film of cubic K (100) on cubic Y₃Al₅O₁₂ (100) by ML-r2SCAN+rVV10 with HSE06 band edges (remark: this method failed a lab check) -> electron barrier 1.23 eV
film of orthorhombic VB (010) on tetragonal WO₃ (001) by ML-r2SCAN+rVV10 with HSE06 band edges (remark: this method failed a lab check) -> electron barrier -0.92 eV
film of orthorhombic BaAg₂ (011) on cubic CdO (100), lattice match 2 by ML-r2SCAN+rVV10 with HSE06 band edges (remark: this method failed a lab check) -> electron barrier -0.94 eV
film of cubic ScPt (110) on cubic MgSc₂S₄ (110) by ML-r2SCAN+rVV10 with HSE06 band edges (remark: this method failed a lab check) -> electron barrier 0.16 eV
film of cubic YbHg (111) on cubic GaAs (110) by ML-r2SCAN+rVV10 with HSE06 band edges (remark: this method failed a lab check) -> electron barrier 0.75 eV
film of orthorhombic Co₂Si (001) on monoclinic AlGa₃N₄ (010) [wurtzite (11-20)] by ML-r2SCAN+rVV10 with HSE06 band edges (remark: this method failed a lab check) -> electron barrier 1.51 eV
film of orthorhombic RuB₂ (100) on hexagonal MoS₂ (0001) by ML-r2SCAN+rVV10 with HSE06 band edges (remark: this method failed a lab check) -> electron barrier 0.53 eV
film of hexagonal Ti₃Al (0001) on orthorhombic SrZnO₂ (001) by ML-r2SCAN+rVV10 with HSE06 band edges (remark: this method failed a lab check) -> electron barrier 0.40 eV
film of rhombohedral Pt₃Te₄ (0001) on cubic BaF₂ (111) by ML-r2SCAN+rVV10 with HSE06 band edges (remark: this method failed a lab check) -> electron barrier 4.45 eV
film of orthorhombic ZrSi₂ (010) on orthorhombic OsSb₂ (101) by ML-r2SCAN+rVV10 with HSE06 band edges (remark: this method failed a lab check) -> electron barrier 0.48 eV
film of cubic YPt₂ (110) on tetragonal PbBrF (001) by ML-r2SCAN+rVV10 with HSE06 band edges (remark: this method failed a lab check) -> electron barrier 0.51 eV
Fm-3m Co2FeAl(100) on R3m KNO3(11-20) by ML-r2SCAN+rVV10 with HSE06 band edges (remark: this method failed a lab check) -> electron barrier 0.98 eV
film of orthorhombic NiGe (001) on cubic CdTe (110) by ML-r2SCAN+rVV10 with HSE06 band edges (remark: this method failed a lab check) -> electron barrier 0.32 eV
Fm-3m Ca(111) on Pnma Rb2ZnCl4(001) by ML-r2SCAN+rVV10 with HSE06 band edges (remark: this method failed a lab check) -> electron barrier 0.31 eV
film of orthorhombic PtGe (001) on cubic BaSnO₃ (100) by ML-r2SCAN+rVV10 with HSE06 band edges (remark: this method failed a lab check) -> electron barrier -0.26 eV
film of rhombohedral Ni₃S₂ (10-11) on rhombohedral AgScO₂ (0001) by ML-r2SCAN+rVV10 with HSE06 band edges (remark: this method failed a lab check) -> electron barrier 2.88 eV
film of hexagonal NbSi₂ (10-10) on SiO₂ (100) (P4₃2₁2) by ML-r2SCAN+rVV10 with HSE06 band edges (remark: this method failed a lab check) -> electron barrier 3.20 eV
film of hexagonal Tm (10-11) on SiO₂ (100) (I-42d) by ML-r2SCAN+rVV10 with HSE06 band edges (remark: this method failed a lab check; 4f levels left out) -> electron barrier 1.95 eV
Fm-3m Co2FeGa(111) on Fm-3m LiBr(100) by ML-r2SCAN+rVV10 with HSE06 band edges (remark: this method failed a lab check) -> electron barrier 2.52 eV
I4/mcm Mo5Si3(110) on Pbam Bi2Al4O9(010) by ML-r2SCAN+rVV10 with HSE06 band edges (remark: this method failed a lab check) -> electron barrier 1.05 eV
film of cubic YRh₂ (100) on cubic SrS (100) by ML-r2SCAN+rVV10 with HSE06 band edges (remark: this method failed a lab check) -> electron barrier 0.74 eV
I4/m Nb5Se4(100) on R3m InGaZnO4(11-20) by ML-r2SCAN+rVV10 with HSE06 band edges (remark: this method failed a lab check) -> electron barrier -0.01 eV
P6/mmm ThNi2(10-10) on P4/nmm LaCuOSe(102) by ML-r2SCAN+rVV10 with HSE06 band edges (remark: this method failed a lab check) -> electron barrier 1.58 eV
film of cubic ThN (111) on hexagonal BeO (0001)A by ML-r2SCAN+rVV10 with HSE06 band edges (remark: this method failed a lab check) -> electron barrier 4.36 eV
film of orthorhombic CaAg (010) on orthorhombic Sr₃As₄ (010) by ML-r2SCAN+rVV10 with HSE06 band edges (remark: this method failed a lab check) -> electron barrier 0.16 eV
film of cubic TbAs (100) on cubic MgO (100) by ML-r2SCAN+rVV10 with HSE06 band edges (remark: this method failed a lab check; 4f levels left out) -> electron barrier 3.41 eV
film of cubic LaTe (100) on rhombohedral CaSnF₆ (01-12) by ML-r2SCAN+rVV10 with HSE06 band edges (remark: this method failed a lab check) -> electron barrier 0.44 eV
film of hexagonal TaS₂ (0001) on rhombohedral NaNO₃ (0001) by ML-r2SCAN+rVV10 with HSE06 band edges (remark: this method failed a lab check) -> electron barrier 3.24 eV
Fm-3m ErSb(100) on P-3m1 Pr2O2Se(0001) by ML-r2SCAN+rVV10 with HSE06 band edges (remark: this method failed a lab check; 4f levels left out) -> electron barrier 1.07 eV
film of cubic Au (111) on orthorhombic Sr₃As₄ (010) by ML-r2SCAN+rVV10 with HSE06 band edges (remark: this method failed a lab check) -> electron barrier 0.53 eV
film of tetragonal TiSb₂ (112) on monoclinic ZnWO₄ (110) by ML-r2SCAN+rVV10 with HSE06 band edges (remark: this method failed a lab check) -> electron barrier 0.46 eV
film of hexagonal Ta₄AlC₃ (0001) on tetragonal InGaP₂ (100) [zincblende (110)] by ML-r2SCAN+rVV10 with HSE06 band edges (remark: this method failed a lab check) -> electron barrier 0.54 eV